ML-r²SCAN+rVV10 with HSE06 band edges gives a film of Fm-3m Pt (111) on Cm AlGa3N4 (010) [wurtzite (11-20)] (remark: this method failed a lab check) an n-type Schottky barrier height of 1.85 eV.

ML-r²SCAN+rVV10 with HSE06 band edges gives a film of I4/mmm NbGa3 (101) on P312 SrGeTeO6 (11-20) (remark: this method failed a lab check) an n-type Schottky barrier height of 1.06 eV.

ML-r²SCAN+rVV10 with HSE06 band edges predicts that a film of Cmcm SrSn (111) on F-43m GaP (110) (remark: this method failed a lab check) has an n-type Schottky barrier height of 1.25 eV.

ML-r²SCAN+rVV10 with HSE06 band edges predicts that a film of Fd-3m YPt2 (111) on R-3m GaGeTe (0001) (remark: this method failed a lab check) has an n-type Schottky barrier height of 0.56 eV.

ML-r²SCAN+rVV10 with HSE06 band edges predicts that a film of P6_3/mmc Ru (10-10) on Fdd2 PdF4 (010) (remark: this method failed a lab check) has an n-type Schottky barrier height of 0.87 eV.

ML-r²SCAN+rVV10 with HSE06 band edges gives a film of Fm-3m Ni (111) on P6_3mc ZnO (10-10) (remark: this method failed a lab check) an n-type Schottky barrier height of 0.28 eV.

ML-r²SCAN+rVV10 with HSE06 band edges predicts that a film of Fm-3m LaSe (100) on Fm-3m NiO (100) (remark: this method failed a lab check) has an n-type Schottky barrier height of 2.12 eV.

ML-r²SCAN+rVV10 with HSE06 band edges predicts that a film of P6_3/mmc Ta2GaC (0001) on P4_2/m La2Pd2O5 (100) (remark: this method failed a lab check) has an n-type Schottky barrier height of 0.91 eV.

ML-r²SCAN+rVV10 with HSE06 band edges gives a film of Pm-3m VIr3 (100) on Cmc2_1 Si2As2O (010) (remark: this method failed a lab check) an n-type Schottky barrier height of 1.24 eV.

ML-r²SCAN+rVV10 with HSE06 band edges predicts that a film of P-31m Ta2N (0001) on Cmcm InVO4 (011) (remark: this method failed a lab check) has an n-type Schottky barrier height of 0.93 eV.

ML-r²SCAN+rVV10 with HSE06 band edges gives Pm-3m CuAu3(111) on R-3m Ba3V2O8(0001) (remark: this method failed a lab check) an n-type Schottky barrier height of 3.52 eV.

ML-r²SCAN+rVV10 with HSE06 band edges gives Pm-3m HfIr3(110) on Fd-3m Gd2Sn2O7(110) (remark: this method failed a lab check; 4f levels left out) an n-type Schottky barrier height of 1.23 eV.

ML-r²SCAN+rVV10 with HSE06 band edges gives a film of Cmcm Nb2B3 (010) on Ia-3 Sc2O3 (110) (remark: this method failed a lab check) an n-type Schottky barrier height of 1.45 eV.

ML-r²SCAN+rVV10 with HSE06 band edges predicts that a film of Fm-3m Ni (111) on Cccm SrGa2Te4 (110), coincidence cell 2 (remark: this method failed a lab check) has an n-type Schottky barrier height of 0.07 eV.

ML-r²SCAN+rVV10 with HSE06 band edges gives P63/mmc PtSn(10-11) on P-4m2 AlInAs2(112) [zincblende (110)] (remark: this method failed a lab check) an n-type Schottky barrier height of 0.74 eV.

ML-r²SCAN+rVV10 with HSE06 band edges gives Pnma TiB(101) on I23 Bi12SiO20(100) (remark: this method failed a lab check) an n-type Schottky barrier height of 0.72 eV.

ML-r²SCAN+rVV10 with HSE06 band edges gives a film of P6_3/mmc Re (10-11) on I4/mmm Sr4As2O (001) (remark: this method failed a lab check) an n-type Schottky barrier height of 0.06 eV.

ML-r²SCAN+rVV10 with HSE06 band edges gives Pm-3m NdB6(111) on F-43m GaN(110) (remark: this method failed a lab check; 4f levels left out) an n-type Schottky barrier height of 0.72 eV.

ML-r²SCAN+rVV10 with HSE06 band edges gives a film of Cmcm Fe3Al2Si4 (001) on F-43m BP (110) (remark: this method failed a lab check) an n-type Schottky barrier height of 1.39 eV.

ML-r²SCAN+rVV10 with HSE06 band edges gives a film of Pm-3m SrMg (111) on F-43m BAs (110) (remark: this method failed a lab check) an n-type Schottky barrier height of 1.35 eV.

ML-r²SCAN+rVV10 with HSE06 band edges gives a film of I4_1md TaAs (101) on Fm-3m SrF2 (111), coincidence cell 2 (remark: this method failed a lab check) an n-type Schottky barrier height of 2.68 eV.

ML-r²SCAN+rVV10 with HSE06 band edges gives Im-3m W(110) on P42/mnm ZnF2(110) (remark: this method failed a lab check) an n-type Schottky barrier height of 1.63 eV.

ML-r²SCAN+rVV10 with HSE06 band edges gives a film of P2_13 PtAl (100) on Fd-3m Lu2Ti2O7 (100) (remark: this method failed a lab check) an n-type Schottky barrier height of 0.84 eV.

ML-r²SCAN+rVV10 with HSE06 band edges predicts that a film of C2/m Sr2Ru3O10 (10-1) on P4_2/mnm ZnF2 (100), coincidence cell 2 (remark: this method failed a lab check) has an n-type Schottky barrier height of 2.38 eV.

ML-r²SCAN+rVV10 with HSE06 band edges gives a film of Pbcn W2C (010) on P3_121 B2O3 (01-11) (remark: this method failed a lab check) an n-type Schottky barrier height of 3.34 eV.

ML-r²SCAN+rVV10 with HSE06 band edges gives a film of Fm-3m Au (111) on P-4m2 Ga2AsP (001) [zincblende (100)] (remark: this method failed a lab check) an n-type Schottky barrier height of 1.28 eV.

ML-r²SCAN+rVV10 with HSE06 band edges predicts that a film of P4/nmm InBi (001) on R-3m Bi2Se3 (0001) (remark: this method failed a lab check) has an n-type Schottky barrier height of -0.82 eV.

ML-r²SCAN+rVV10 with HSE06 band edges predicts that a film of Im-3m Mo (110) on Fm-3m CaF2 (111) (remark: this method failed a lab check) has an n-type Schottky barrier height of 3.10 eV.

ML-r²SCAN+rVV10 with HSE06 band edges gives a film of P-31m Ta2N (11-2-1) on I-42m Cu2WS4 (001) (remark: this method failed a lab check) an n-type Schottky barrier height of 0.83 eV.

ML-r²SCAN+rVV10 with HSE06 band edges predicts that a film of Fm-3m NdSb (100) on Pmc2_1 AlGaN2 (100) [wurtzite (11-20)] (remark: this method failed a lab check; 4f levels left out) has an n-type Schottky barrier height of 1.78 eV.

ML-r²SCAN+rVV10 with HSE06 band edges gives I41/amd YSi2(001) on P-43m Cu3NbSe4(100) (remark: this method failed a lab check) an n-type Schottky barrier height of 0.83 eV.

ML-r²SCAN+rVV10 with HSE06 band edges gives Pm-3m LaCd(100) on Ia-3 La2O3(110) (remark: this method failed a lab check) an n-type Schottky barrier height of 0.60 eV.